Q: What does ML-r2SCAN give for CdLaS₄B in #62?
A: The total (electronic + ionic) dielectric constant is 15.2.

Q: What does ML-RPBE give for the (100) surface plane of Sn₅Ru₆Mo in #65?
A: The adsorption energy of atomic hydrogen at the GGA-RPBE level is -0.45 eV.

Task: estimate the ML-r2SCAN+rVV10 result for K₅Br₄Cl in #81.
Answer: electron effective mass m* 0.41 m₀

Q: What does ML-r2SCAN+rVV10 give for amorphous Hf-Y-Al-O-N (cation ratio Hf:Y:Al = 65:20:15, N/(N+O) = 0.41) (remark: a learned potential made the glass)?
A: The Young modulus is 148 GPa.